- ZrInAg3Te4 (P-43m, No. 215), magnesium replacing indium, growth conditions giving the lowest defect formation energy: ML-r2SCAN+rVV10 with HSE06 band edges (remark: further charges may be stable) defect formation energy at mid-gap 1.31 eV
- LaNbO4 (C2/c), interstitial O, in the growth that favours it most: ML-r2SCAN with HSE06 band edges (remark: further charges may be stable) defect formation energy at mid-gap 1.81 eV
- AlCa3As3 (Cmce, No. 64), native calcium interstitial, growth conditions giving the lowest defect formation energy: ML-r2SCAN+rVV10 with HSE06 band edges (remark: further charges may be stable) defect formation energy at mid-gap 2.46 eV
- HfCdCu2S4 (I-4, No. 82), phosphorus replacing sulfur: an ML model of the study of a defect (r2SCAN, against HSE06's band edges) (remark: further charges may be stable) energy of formation of the defect with the Fermi energy at the gap centre, in the growth limit that favours it 1.49 eV
- RbAsO3 (P2_1/c, No. 14), polonium replacing oxygen, growth conditions giving the lowest defect formation energy: ML-r2SCAN with HSE06 band edges (remark: further charges may be stable) defect formation energy at mid-gap 2.34 eV
- beryllium silicon nitride (BeSiN2) (Pna2_1, No. 33), aluminum replacing beryllium, growth conditions giving the lowest defect formation energy: ML-r2SCAN with HSE06 band edges (remark: further charges may be stable) defect formation energy at mid-gap 0.27 eV
- NbTe2I2 (P-1, No. 2), hydrogen at an interstitial site: an ML model of the study of a defect (r2SCAN+rVV10, against HSE06's band edges) (remark: further charges may be stable) energy of formation of the defect with the Fermi energy at the gap centre, in the growth limit that favours it 1.61 eV
- AlSr2LiAs2Se (P2/m, No. 10), lithium-on-strontium antisite, growth conditions giving the lowest defect formation energy: ML-r2SCAN with HSE06 band edges (remark: further charges may be stable) defect formation energy at mid-gap 0.70 eV
- TiZr3Ba4O12 (I4mm, No. 107), oxygen-on-titanium antisite: an ML model of the study of a defect (r2SCAN, against HSE06's band edges) (remark: further charges may be stable) energy of formation of the defect with the Fermi energy at the gap centre, in the growth limit that favours it 4.10 eV
- Be2GeSiP4 (I-4, No. 82), bismuth replacing germanium, growth conditions giving the lowest defect formation energy: ML-r2SCAN with HSE06 band edges (remark: further charges may be stable) defect formation energy at mid-gap 1.81 eV
- GeSi7 (P-43m, No. 215), tantalum replacing germanium, growth conditions giving the lowest defect formation energy: ML-r2SCAN with HSE06 band edges (remark: further charges may be stable) defect formation energy at mid-gap 3.11 eV
- rubidium cadmium chloride (RbCdCl3) (Pnma, No. 62), thulium replacing cadmium, growth conditions giving the lowest defect formation energy: ML-r2SCAN+rVV10 with HSE06 band edges (remark: further charges may be stable) defect formation energy at mid-gap -0.44 eV
- indium monotelluride (InTe) (P6_3/mmc, No. 194), sodium at an interstitial site, growth conditions giving the lowest defect formation energy: ML-r2SCAN+rVV10 with HSE06 band edges (remark: further charges may be stable) defect formation energy at mid-gap 0.43 eV
- TiO2 (P42/nmc), Ni on Ti's site, in the growth that favours it most: ML-r2SCAN with HSE06 band edges (remark: further charges may be stable) defect formation energy at mid-gap 1.42 eV
- CuBiO3 (Pnma, No. 62), native bismuth interstitial, growth conditions giving the lowest defect formation energy: ML-r2SCAN with HSE06 band edges (remark: further charges may be stable) defect formation energy at mid-gap 3.41 eV
- RbBS3 (P2_1/c, No. 14), fluorine replacing sulfur, growth conditions giving the lowest defect formation energy: ML-r2SCAN with HSE06 band edges (remark: further charges may be stable) defect formation energy at mid-gap 1.15 eV